Rough figures, taken from calculations and perturbed at random.

The value we adopt for the approximate hybrid DFT (HSE06) Ec − ε(+1/+2) of a fluorine–scandium defect pair (F_C–Sc_Si) in 4H-silicon carbide is about 1.9 eV.
As for a boron–boron defect pair (B_C–B_Si) in 4H-silicon carbide, the Ec − ε(-1/0) with approximate hybrid DFT (HSE06) comes out at about 1.64 eV.
We consider a germanium vacancy defect in zinc-blende SiGe (chemically ordered alloy) (remark: v_Ge(+1) can rearrange into a lower defect; v_Ge(0) can rearrange into a lower defect; at or just beyond a band edge in HSE06), for which the approximate hybrid DFT (HSE06) Ec − ε(0/+1) is 0.69 eV.
According to approximate hybrid DFT (HSE06), the Ec − ε(0/+1) for a nitrogen–tin defect pair (N_O–Sn_In) in c-indium(III) oxide equals about 1.33 eV.
Here the Ec − ε(-1/0) for a lanthanum–tungsten defect pair (La_Hf–W_Hf) in HZO (Pc, chemically ordered alloy) is given by approximate hybrid DFT (HSE06) as 2.08 eV.
Within approximate hybrid DFT (HSE06), the Ec − ε(-1/+1) for Al on Y's site next to interstitial H in cubic Y2O3 (Ia-3) comes to about 1.9 eV.
Evaluating the Ec − ε(+1/+2) for an arsenic–scandium defect pair (As_N–Sc_Ga) in gallium(III) nitride with approximate hybrid DFT (HSE06) gives 3.11 eV.
The approximate hybrid DFT (HSE06) number for the Ec − ε(0/+2) of C on O's site in alpha-Al2O3 (R-3c) is about 5.41 eV.
